Read every value below as a machine-learned estimate of what the stated method would give, not as a calculation or measurement. Some random noise has been added.

Checked the ML-HSE06 neutral binding energy (referenced to the two isolated neutral defects, positive if pairing is favoured) for the 1NN complex of a single Zr interstitial with the Se_Ge substitutional defect in germanium and got about 1.82 eV.
At the ML-HSE06 level, the neutral-pair binding energy for N substituting for O directly beside a single Fe interstitial in SnO2 is about 3.2 eV.
The short answer is that the ML-r2SCAN interfacial dopant segregation energy for one B atom in place of a host Si atom placed at the Au2Ga-on-Si(001) interface (remark: an idealized interface) is -0.3 eV.
Question: For the first-neighbour pair formed by the Si-on-O substitution and Te on the O sublattice in bixbyite Y2O3, what is the pairing energy (isolated neutral defects minus neutral pair, positive if bound) in ML-HSE06? Answer: 0.5 eV.
Going by ML-r2SCAN+rVV10, the interfacial work of separation (both surfaces relaxed, impurity retained by the one that binds it more strongly) for an interface holding 3.2 C atoms per square nanometre between Mo(110) and Mo-ended cubic perovskite-type SrMoO3(001) (remark: this method has passed no lab check, and failed one on pairs that react) should be 2.4 J/m2.
For the pair stabilization energy (energy saved by combining two neutral defects into a neutral complex) of a complex of Fe on the Si sublattice and Se occupying one Ge site at nearest-neighbour separation in SiGe, ordered as zinc blende (the real alloy is random), ML-HSE06 yields 2.12 eV.
For CdTe containing the O_Te substitutional defect and Br at a site normally held by Te as nearest neighbours, ML-HSE06 gives the pair stabilization energy (energy saved by combining two neutral defects into a neutral complex) as 0.60 eV.
If ML-r2SCAN is used for C49-type TiSi2(010) covered first with S at a dose of 9.6e14 cm^-2 and then with Au(111) (remark: not checked against measurements), the resulting relaxed work of adhesion is 0.2 J/m².
What does ML-r2SCAN give for the relaxed separation energy per unit area of the Ag(001)/TaSi2(11-21) (C40 structure) stack with 1.1e15 Cl atoms per square centimetre between the layers (remark: not checked against measurements)? 0.5 J/m2.
